Every entry in this file is a machine-learned estimate of what the listed functional would return, not a calculated or measured result. Some random noise has been added.

For reference, the ML-estimated HSE06 attachment energy (one extra neutral interstitial joining a neutral cluster, positive if bound) for the defect in Si made by adding an interstitial zinc atom to a dopant-vacancy complex of composition As2V is 4.58 eV.
ML-estimated HSE06 puts the attachment energy (one extra neutral interstitial joining a neutral cluster, positive if bound) for the zirconium interstitial trapped by the Sn3V complex in diamond-cubic Ge at 2.3 eV.
We consider one hydrogen atom in an interstitial position trapped by the vacancy-centred Sn4V cluster in germanium, for which the ML-estimated HSE06 attachment energy (one extra neutral interstitial joining a neutral cluster, positive if bound) is 1.29 eV.
For N at an interstitial site paired with a substitutional As atom (Nᵢ–As(Ge)) in Ge, the pair binding energy for neutral defects (energy released on pairing) expected from ML-estimated HSE06 is 1.1 eV.
Turning to tantalum at an interstitial site attached to a vacancy decorated with four Bi on adjacent substitutional sites in diamond cubic Si (remark: all defects neutral), the ML-estimated HSE06 binding energy of the added interstitial amounts to 0.7 eV.
The ML-estimated HSE06 prediction for the pairing energy (neutral defects, > 0 is attractive) of the complex formed by Hf on the Ge site and O on the Si site in zinc blende Si0.5Ge0.5 (alloy in an ordered configuration) is 3.6 eV.
For a vacancy with two Se and two Ge on neighbouring lattice sites in diamond cubic elemental silicon (Fd-3m, cubic), the ML-estimated HSE06 total binding energy (neutral cluster relative to all its separate neutral parts, positive if bound) is about 6.7 eV.
Question: For the (F(Si)–Sr(Ge)) defect complex in zinc blende SiGe (an ordered alloy), what is the E_b for neutral pair from neutral constituents (energy cost of separating the pair) in ML-estimated HSE06? Answer: about 3.3 eV.
Density functional theory with ML-estimated HSE06 puts the interstitial detachment energy (cost of moving the added interstitial far from the cluster, all species neutral) for an interstitial copper atom attached to the dopant-decorated vacancy AlV in diamond cubic Si (Fd3̄m) at 3.2 eV.
[ML-estimated HSE06] The full dissociation energy (cost of separating the cluster into a vacancy and individual dopants, all neutral) for the BeBiV complex in diamond-cubic Ge (Fd-3m) is 2.35 eV.
Note on a substitutional Li impurity neighboring a substitutional Bi impurity in germanium (Ge): pairing energy (neutral defects, energy cost of separating the pair) with ML-estimated HSE06 is 1.95 eV.
We consider a vacancy with two Mg on neighbouring lattice sites in germanium with a single niobium interstitial attached, for which the ML-estimated HSE06 interstitial detachment energy (cost of moving the added interstitial far from the cluster, all species neutral) is 1.9 eV.
